Estimates for ideal, clean interfaces

Calculations on Cr3C (001) (Pnma) on top of dicobalt boride (101) (I4/mcm) with ML-r²SCAN+rVV10 yield a work per unit area to separate the interface into two free surfaces of 5.8 J m-2.

With ML-r²SCAN+rVV10, we obtain for indium (001) (I4/mmm) on top of NdCd (100) (Pm-3m) a work per unit area to separate the interface into two free surfaces of 2 J m-2.

With ML-r²SCAN+rVV10, we obtain for Fm-3m TaC(100) on P63/mmc Er(0001) a work per unit area to separate the interface into two free surfaces of 3 J m-2.

Calculations on vanadium aluminum carbide (0001) (P6_3/mmc) on top of aluminum arsenate (0001) (P3_121) with ML-r²SCAN+rVV10 (remark: this method failed a lab check: work of separation) yield a work per unit area to separate the interface into two free surfaces of 3.4 J m-2.

Calculations on nickel germanide (101) (Pnma) on top of nickel monosilicide (001) (Pnma) with ML-r²SCAN+rVV10 yield a work per unit area to separate the interface into two free surfaces of 3.2 J m-2.

With ML-r²SCAN+rVV10, we obtain for P6/mmm YGa2(0001) on P63/mmc Cd(0001) a work per unit area to separate the interface into two free surfaces of 1.9 J m-2.

With ML-r²SCAN+rVV10, we obtain for a film of calcium (111) on rhenium diboride (11−20) (rhenium diboride type) (remark: this method has passed no lab check, and failed one on pairs that react) a reversible work per unit area to separate the interface into two free surfaces of 3 J m-2.

With ML-r²SCAN+rVV10, we obtain for iridium (110) (Fm-3m) on top of GST (0001) (P-3m1) (remark: this method failed a lab check: work of separation) a work per unit area to separate the interface into two free surfaces of 2.1 J m-2.

With ML-r²SCAN+rVV10, we obtain for CaMg2As2 (10-11) (P-3m1) on top of KHoS2 (10-14) (R-3m) a work per unit area to separate the interface into two free surfaces of 0.8 J m-2.

With ML-r²SCAN+rVV10, we obtain for praseodymium (0001) (P6_3/mmc) on top of Ho2O2Se (0001) (P-3m1) (remark: this method failed a lab check: work of separation) a work per unit area to separate the interface into two free surfaces of 2 J m-2.

With ML-r²SCAN+rVV10, we obtain for Pm-3m TaIr3(111) on Fd-3m YIr2(111) a work per unit area to separate the interface into two free surfaces of 4.5 J m-2.

Calculations on Mn3Ga (001) (I4/mmm) on top of silicon disulfide (110) (Ibam) with ML-r²SCAN+rVV10 (remark: this method failed a lab check: work of separation) yield a work per unit area to separate the interface into two free surfaces of 1.2 J m-2.